Calculated results with some random noise added

Crystal; Symmetry; Case; Theory; Remark; Result
diamond cubic Si; No. 227; Li–Zn defect pair (Li(i)–Zn(Si)); approximate DFT-HSE06; -; E_bind (EF at midgap, positive = bound) 1.1 eV
beta-Ga2O3; No. 12; Ti–Al defect pair (Ti(Ga)–Al(Ga)); approximate DFT-HSE06; -; (+/0) charge transition level above the VBM 3.06 eV
hafnon (HfSiO4); -; Si–P defect pair (Si(Hf)–P(Si)); approximate DFT-HSE06; -; E_bind (neutral pair from neutral constituents, positive = bound) 2.21 eV
zinc-blende Si0.5Ge0.5; -; vacancy–As defect pair (V(Ge)–As(Si)), ordered mixed crystal; approximate DFT-HSE06; "As_Si–v_Ge(-1) can rearrange into a lower defect; As_Si–v_Ge(-2) can rearrange into a lower defect"; (-/2-) charge transition level above the VBM 1.03 eV
monoclinic HfO2; P21/c; C on O's site next to interstitial H; approximate DFT-HSE06; -; (3+/+) charge transition level above the VBM 2.54 eV
ordered Hf0.5Zr0.5O2; No. 7; Ti–Ga defect pair (Ti(Hf)–Ga(Hf)), ordered mixed crystal; approximate DFT-HSE06; -; E_bind (Ga(Hf) (q = -1) + Ti(Hf) (q = -1) -> (Ga(Hf)–Ti(Hf)) (q = -2), positive = bound) 0.17 eV
cubic Sc2O3; No. 206; Zr–Mg defect pair (Zr(Sc)–Mg(Sc)); approximate DFT-HSE06; -; (0/2-) charge transition level above the VBM 5.26 eV
α-quartz SiO2; No. 154; N–N defect pair (N(O)–N(O)); approximate DFT-HSE06; "the host may rearrange around N_O–N_O(0); N_O–N_O(0) may not be converged"; (0/-) charge transition level above the VBM 4.63 eV
cubic In2O3; -; Ti–Ga defect pair (Ti(In)–Ga(In)); approximate DFT-HSE06; -; (2+/+) charge transition level above the VBM 0.28 eV
Cu2O; Pn-3m; Mg on Cu's site next to a vacancy of O; approximate DFT-HSE06; Mg_Cu–v_O(+1) has rearranged away from the named sites; E_bind (Mg(Cu) (q = +1) + V(O) (q = 0) -> (Mg(Cu)–V(O)) (q = +1), positive = bound) 0.36 eV
AlLaO3; No. 167; interstitial Mo (Mo(i)) diffusion, rhombohedral, q=+2, unpaired electrons: 4; approximate DFT-r2SCAN; "If the spin changes on the way, to 2 unpaired electrons, the barrier in r2SCAN could be as low as 0.89 eV; If the spin changes on the way, to 2 unpaired electrons, the barrier in HSE06 could be as low as 0.89 eV; If the spin changes on the way, to 0 unpaired electrons, the barrier in r2SCAN in the smaller cell could be as low as 1.03 eV; In r2SCAN, in the smaller cell, this record's own spin lies at only 1.24 eV at the highest saddle of the path with 0 unpaired electrons"; three-dimensional migration energy 2.43 eV
monoclinic ZrO2; P21/c; C on O's site next to Cl on O's site; approximate DFT-HSE06; a level of C_O–Cl_O may be missing; E_bind (EF at midgap, positive = bound) 0.02 eV
Al2O3; No. 167; interstitial Zr (Zr(i)) diffusion, corundum, q=+2; approximate DFT-r2SCAN; -; migration energy barrier along the [0 0 1] direction 2.72 eV
4H-SiC; P63mc; B on Si's site next to Ga on Si's site; approximate DFT-HSE06; -; (-/2-) charge transition level above the VBM 1.49 eV
CaF2; Fm-3m; Zn migration by the vacancy mechanism, fluorite-type, on Ca's site, paired with a vacancy of Ca, charge -2; approximate DFT-r2SCAN; -; three-dimensional migration energy 1.58 eV
periclase (MgO); -; H–Ti defect pair (H(i)–Ti(Mg)); approximate DFT-HSE06; -; E_bind (neutral pair from neutral constituents, positive = bound) 2.52 eV
ZnGaInO4; No. 10; vacancy–Sn defect pair (V(O)–Sn(In)), ordered mixed crystal; approximate DFT-HSE06; -; E_bind (EF at midgap, positive = bound) -0.81 eV